Estimated by a model fitted to DFT

{"compound": "ferroelectric orthorhombic HfO2", "system": "one Li atom in an interstitial position as a nearest neighbour of substitutional F on the O site", "method": "ML-predicted HSE06", "binding energy of the complex formed via F_O(-1) + Li_i(-1) → F_O–Li_i(-2) [eV]": 0.85}
{"compound": "beta-silicon nitride", "space_group": "P6₃/m", "system": "vanadium interstitial complexed with titanium on the silicon site", "method": "ML-HSE06", "remark": "shallow levels aren't counted", "(0/+) charge transition level above the VBM [eV]": 2.93}
{"compound": "hafnon, HfSiO4", "system": "Mn substituting for Hf next to a vacant Si site", "method": "ML-predicted HSE06", "remark": "shallow levels aren't counted", "transition level above valence band (-5/-6) [eV]": 5.02}
{"compound": "α-Al2O3", "system": "1NN complex of a single Sn atom replacing Al with an extra Cu atom between lattice sites", "method": "ML-predicted HSE06", "complex binding energy for total charge +3 [eV]": -0.9}